Provenance: each value below was estimated by a machine-learned model emulating the named method, and none was calculated or measured. Some random noise has been added.

Surrogate HSE06 hybrid DFT predicts the binding energy Eb for neutral defects (positive means attraction) for F on O's site next to interstitial Ni in rhombohedral LaAlO3 (R-3c) to be 0.23 eV.
Surrogate r2SCAN meta-GGA interfacial work of separation for rhombohedral trifluoride-structured AlF$_3$ (01$\bar{1}$2) coated with Cu (111), with 4.2 atoms of S per square nanometre at the boundary (remark: not checked against measurements): about 0.54 J/m².
The table lists the surrogate HSE06 hybrid DFT sequential binding energy (energy with which the preformed neutral cluster holds one further neutral interstitial) for an interstitial Ag atom added to a dopant-vacancy complex of composition C2V in diamond cubic Si (Fd-3m) as about 4.4 eV.
Q: What is the surrogate r2SCAN meta-GGA solute segregation energy (energy with the dopant at its preferred interface site less that with it in the semiconductor) for a single B atom replacing Si at the boundary between Si (001) and a film of ScNiSi (remark: an idealized interface)? A: -0.51 eV.
System: W (bcc) on Si (001) with the C interstitial at the interface (remark: an idealized interface); functional: surrogate r2SCAN meta-GGA; bulk-to-interface transfer energy (dopant energy at the best interface site minus that in the semiconductor): -3.56 eV.
The surrogate HSE06 hybrid DFT number for the binding energy (positive if they attract) (between neutral defects) of a defect pair of interstitial Na and interstitial H in cassiterite (SnO2) is 0.33 eV.
